Surrogate-model predictions

According to ML-predicted HSE06, the Be–Cu complex (Be(Al)–Cu(i)) in α-Al2O3 (remark: shallow levels aren't counted) has an E(+1/0) - E_VBM of 3.41 eV.

According to ML-predicted HSE06, B on Zr's site next to Sn on Zr's site in monoclinic ZrO2 (space group P21/c) (remark: shallow levels aren't counted) has an acceptor ionization energy (0/-1) of 1.04 eV.

According to ML-predicted HSE06, the C–Y complex (C(Ga)–Y(Ga)) in GaN (remark: shallow levels aren't counted) has an E(+2/+1) - E_VBM of 0.35 eV.

According to ML-estimated HSE06, the Fe–F complex (Fe(Ga)–F(i)) in GaSb (remark: shallow levels aren't counted) has an E(0/-2) - E_VBM of 0.35 eV.

According to estimated HSE06, the Na–K complex (Na(Si)–K(i)) in low quartz (SiO2) (remark: shallow levels aren't counted) has an acceptor ionization energy (0/-1) of 2.7 eV.

At the ML-HSE06 level, the W–Na complex (W(Hf)–Na(i)) in monoclinic HfO2 (space group P2_1/c) (remark: shallow levels aren't counted) shows an E(+2/+1) - E_VBM of 3.27 eV.

According to surrogate HSE06, the Fe–Ti complex (Fe(C)–Ti(Si)) in 4H-SiC (space group P6_3mc) (remark: shallow levels aren't counted) has an E(+1/0) - E_VBM of 1.32 eV.

At the ML-estimated HSE06 level, Se on Si's site next to interstitial Na in diamond cubic Si (space group Fd-3m) (remark: shallow levels aren't counted) shows an E(+2/+1) - E_VBM of 0.21 eV.